# A fitted model's guesses for known or invented materials (not calculations)

Q: What does an ML model of a dielectric-dependent hybrid+SOC give for the Bi$_{0.5}$Y$_{0.5}$LuO$_3$–CaTiO$_3$ heterointerface, strained to BiLuO$_3$ (001) (remark: this method failed a lab check)?
A: The conduction band offset of CaTiO$_3$ with respect to Y$_{0.5}$Bi$_{0.5}$LuO$_3$ is -1.48 eV.

Q: What does an ML model of a dielectric-dependent hybrid+SOC give for the SrZrO$_3$–NaSbO$_3$ heterointerface, strained to La$_{0.5}$Y$_{0.5}$Al$_{0.25}$Lu$_{0.75}$O$_3$ (001) (remark: this method failed a lab check)?
A: The conduction band offset of NaSbO$_3$ with respect to SrZrO$_3$ is -3.29 eV.

Q: What does an ML model of a dielectric-dependent hybrid+SOC give for the β-Al$_{1.25}$In$_{0.5}$Ga$_{0.25}$O$_3$–β-In$_{0.25}$Al$_{0.75}$GaO$_3$ heterointerface, strained to β-Al$_{0.5}$Ga$_{1.5}$O$_3$ (010) (remark: this method failed a lab check)?
A: The conduction band offset of β-Al$_{0.75}$In$_{0.25}$GaO$_3$ with respect to β-Al$_{1.25}$In$_{0.5}$Ga$_{0.25}$O$_3$ is 0.16 eV.

Q: What does an ML model of a dielectric-dependent hybrid+SOC give for the Na$_{0.5}$K$_{0.5}$TaO$_3$–Pb$_{0.5}$Ba$_{0.5}$SnO$_3$ heterointerface, strained to Ba$_{0.5}$Sr$_{0.5}$Sn$_{0.25}$Ge$_{0.75}$O$_3$ (001) (remark: this method failed a lab check)?
A: The conduction band offset of Ba$_{0.5}$Pb$_{0.5}$SnO$_3$ with respect to K$_{0.5}$Na$_{0.5}$TaO$_3$ is -0.40 eV.

Task: estimate the ML model of a dielectric-dependent hybrid+SOC result for K0.5Na0.5TaO3/Ba0.5Sr0.5TiO3 on NaNbO3(001) (remark: this method failed a lab check).
Answer: conduction band offset of Ba$_{0.5}$Sr$_{0.5}$TiO$_3$ with respect to K$_{0.5}$Na$_{0.5}$TaO$_3$ -0.18 eV

Task: estimate the ML model of a dielectric-dependent hybrid+SOC result for the β-Al$_{1.25}$In$_{0.5}$Ga$_{0.25}$O$_3$–β-Al$_{1.25}$In$_{0.25}$Ga$_{0.5}$O$_3$ heterointerface, strained to β-Ga$_2$O$_3$ (010) (remark: this method failed a lab check).
Answer: conduction band offset of β-Al$_{1.25}$In$_{0.25}$Ga$_{0.5}$O$_3$ with respect to β-Al$_{1.25}$In$_{0.5}$Ga$_{0.25}$O$_3$ 0.36 eV

Q: What does an ML model of a dielectric-dependent hybrid+SOC give for the KNb$_{0.25}$Ta$_{0.75}$O$_3$–Ag$_{0.5}$K$_{0.5}$TaO$_3$ heterointerface, strained to KTaO$_3$ (001) (remark: this method failed a lab check)?
A: The conduction band offset of K$_{0.5}$Ag$_{0.5}$TaO$_3$ with respect to KTa$_{0.75}$Nb$_{0.25}$O$_3$ is 0.32 eV.

Task: estimate the ML model of a dielectric-dependent hybrid+SOC result for β-AlIn0.25Ga0.75O3/β-AlGaO3 on β-Ga2O3(001) (remark: this method failed a lab check).
Answer: conduction band offset of β-AlGaO$_3$ with respect to β-AlIn$_{0.25}$Ga$_{0.75}$O$_3$ 0.36 eV

Q: What does an ML model of a dielectric-dependent hybrid+SOC give for SrZr0.25Ge0.75O3/KTaO3 on LaGaO3(001) (remark: this method failed a lab check)?
A: The conduction band offset of KTaO$_3$ with respect to SrZr$_{0.25}$Ge$_{0.75}$O$_3$ is -1.19 eV.

Q: What does an ML model of a dielectric-dependent hybrid+SOC give for the SrHfO$_3$–CaSnO$_3$ heterointerface, strained to SrTiO$_3$ (001) (remark: this method failed a lab check)?
A: The conduction band offset of CaSnO$_3$ with respect to SrHfO$_3$ is -1.62 eV.

Q: What does an ML model of a dielectric-dependent hybrid+SOC give for the Y$_{0.5}$La$_{0.5}$ScO$_3$–PbTiO$_3$ heterointerface, strained to La$_{0.5}$Y$_{0.5}$ScO$_3$ (001) (remark: this method failed a lab check)?
A: The conduction band offset of PbTiO$_3$ with respect to La$_{0.5}$Y$_{0.5}$ScO$_3$ is -2.79 eV.

Q: What does an ML model of a dielectric-dependent hybrid+SOC give for the LaIn$_{0.5}$Al$_{0.5}$O$_3$–SrGeO$_3$ heterointerface, strained to LaAl$_{0.75}$Sc$_{0.25}$O$_3$ (001) (remark: this method failed a lab check)?
A: The conduction band offset of SrGeO$_3$ with respect to LaAl$_{0.5}$In$_{0.5}$O$_3$ is -3.72 eV.